Estimated by a model fitted to DFT

Calculations on Ge-site Ga complexed with Si-site As in zinc-blende SiGe (an ordered alloy) with surrogate hybrid DFT (HSE06) yield an E_b (positive = bound) for (As_Si–Ga_Ge) (q = 0) from As_Si (q = +1) + Ga_Ge (q = -1) of 0.62 eV. Calculations on Mg-site Hf complexed with O-site Cl in rock-salt magnesia with ML-predicted hybrid DFT (HSE06) yield an E_b (positive = bound) for (Cl_O–Hf_Mg) (q = +2) from Cl_O (q = +1) + Hf_Mg (q = +1) of -0.44 eV. With estimated hybrid DFT (HSE06), we obtain for Ga-site La complexed with Ga-site Al in monoclinic gallia an E_b (positive = bound) for (Al_Ga–La_Ga) (q = +1) from Al_Ga (q = 0) + La_Ga (q = +1) of 0.11 eV. Calculations on La-site W complexed with Al-site Si in rhombohedral lanthanum aluminum oxide in R-3c with surrogate hybrid DFT (HSE06) yield an E_b (positive = bound) for (Si_Al–W_La) (q = +1) from Si_Al (q = +1) + W_La (q = 0) of 0.09 eV. With ML-predicted hybrid DFT (HSE06), we obtain for the Cr interstitial complexed with Hf-site Ta in hafnium zirconate in Pc (an ordered alloy) an E_b (positive = bound) for neutral defects of 0.65 eV. Calculations on the Cu interstitial complexed with the Cu interstitial in monoclinic hafnium dioxide with ML-predicted hybrid DFT (HSE06) yield an E_b (positive = bound) for Fermi energy at the conduction band edge of 0.46 eV. With estimated hybrid DFT (HSE06), we obtain for the N interstitial complexed with Zn-site P in cubic zinc(II) sulfide an E_b (positive = bound) for neutral defects of 2.62 eV. Calculations on a substitutional Ag impurity complexed with a substitutional Ag impurity in diamond cubic elemental silicon with ML-hybrid DFT (HSE06) yield an E_b (positive = bound) for (Ag_Si–Ag_Si) (q = -1) from Ag_Si (q = -1) + Ag_Si (q = 0) of 1.82 eV. Calculations on Ga-site Zn complexed with As-site F in ZB gallium(III) arsenide with estimated hybrid DFT (HSE06) yield an E_b (positive = bound) for Fermi energy at the conduction band edge of 0.39 eV. Calculations on Ge-site Ta complexed with O-site N in argutite (germanium oxide) with estimated hybrid DFT (HSE06) yield an E_b (positive = bound) for (N_O–Ta_Ge) (q = +1) from N_O (q = 0) + Ta_Ge (q = +1) of -0.19 eV. With surrogate hybrid DFT (HSE06), we obtain for the C interstitial complexed with Sn-site Si in alpha-stannous oxide in P4/nmm an E_b (positive = bound) for (Si_Sn–C_i) (q = 0) from Si_Sn (q = 0) + C_i (q = 0) of 0.89 eV. With ML-estimated hybrid DFT (HSE06), we obtain for the Li interstitial complexed with a substitutional Mg impurity in carbon in Fd-3m an E_b (positive = bound) for Fermi energy at the valence band edge of 1.41 eV. With estimated hybrid DFT (HSE06), we obtain for In-site Cu complexed with In-site As in cubic indium(III) phosphide in F-43m an E_b (positive = bound) for (As_In–Cu_In) (q = -1) from As_In (q = +1) + Cu_In (q = -2) of 0.65 eV. Calculations on the C interstitial complexed with N-site As in β-trisilicon tetranitride with ML-predicted hybrid DFT (HSE06) yield an E_b (positive = bound) for (As_N–C_i) (q = -2) from As_N (q = 0) + C_i (q = -2) of 0.85 eV. Calculations on Al-site Zr complexed with Al-site Mo in wurtzite aluminium nitride in P63mc with estimated hybrid DFT (HSE06) yield an E_b (positive = bound) for (Mo_Al–Zr_Al) (q = 0) from Mo_Al (q = 0) + Zr_Al (q = 0) of 1.11 eV. With estimated hybrid DFT (HSE06), we obtain for Ga-site Zn complexed with Sb-site N in zinc-blende gallium(III) antimonide in F-43m an E_b (positive = bound) for neutral defects of 0.26 eV.